Ti/4H-SiC(000$\bar{1}$) Schottky junction
functional: ML-r2SCAN with HSE06 band edges
remark: this method failed a lab check
n-type Schottky barrier height: 0.65 eV

Sn/AlGaN$_2$(0001) Schottky junction
functional: ML-r2SCAN with HSE06 band edges
remark: this method failed a lab check
n-type Schottky barrier height: 1.62 eV

Ti$_2$Ga$_3$/3C-SiC(100) Schottky junction
functional: ML-r2SCAN with HSE06 band edges
remark: this method failed a lab check
n-type Schottky barrier height: 0.36 eV

WN/3C-SiC(110) Schottky junction
functional: ML-r2SCAN with HSE06 band edges
remark: this method failed a lab check
n-type Schottky barrier height: 0.24 eV